ML-r2SCAN+rVV10 with HSE06 band edges predicts that CuAlS2(110)/K3OI(110), coincidence cell 2 has a valence band lineup (CuAlS2 measured from K3OI) of -2.06 eV. ML-r2SCAN+rVV10 with HSE06 band edges predicts that ZnTe(111)A/hexagonal CdS(0001)B, coincidence cell 2 has a valence band lineup (ZnTe measured from CdS) of 1.24 eV. ML-r2SCAN+rVV10 with HSE06 band edges predicts that Mg2SiO4(100)/MoSe2(0001) has a valence band lineup (Mg2SiO4 measured from MoSe2) of -1.17 eV. ML-r2SCAN+rVV10 with HSE06 band edges gives Zr3GeO8(101)/BiO2(100) a valence band lineup (Zr3GeO8 measured from BiO2) of -0.29 eV. ML-r2SCAN+rVV10 with HSE06 band edges predicts that tetragonal GeO2(100)/monoclinic Ga2O3(100) has a valence band lineup (GeO2 measured from Ga2O3) of -0.45 eV. ML-r2SCAN+rVV10 with HSE06 band edges gives BP(100)/LuN(100) a valence band lineup (BP measured from LuN) of 0.47 eV. ML-r2SCAN+rVV10 with HSE06 band edges predicts that Fm-3m Ar(100) on F-43m BP(110) has a valence band lineup (Ar measured from BP) of -4.97 eV. ML-r2SCAN+rVV10 with HSE06 band edges predicts that LaRhO3(100)/BaHfN2(001), coincidence cell 2 has a valence band lineup (LaRhO3 measured from BaHfN2) of -0.89 eV. ML-r2SCAN+rVV10 with HSE06 band edges predicts that Pnnm OsP2(101) on I4/mmm Rb2CaH4(001) has a valence band lineup (OsP2 measured from Rb2CaH4) of 2.44 eV. ML-r2SCAN+rVV10 with HSE06 band edges predicts that P42/mnm FeGa3(101) on Pnma SnSe(100) has a valence band lineup (FeGa3 measured from SnSe) of 0.17 eV. ML-r2SCAN+rVV10 with HSE06 band edges gives Ge4As2Te7(0001)/Sb2Te2Se(0001) a valence band lineup (Ge4As2Te7 measured from Sb2Te2Se) of 0.26 eV. ML-r2SCAN+rVV10 with HSE06 band edges gives La2SiO5(010)/Sb2Se3(101) a valence band lineup (La2SiO5 measured from Sb2Se3) of -1.78 eV.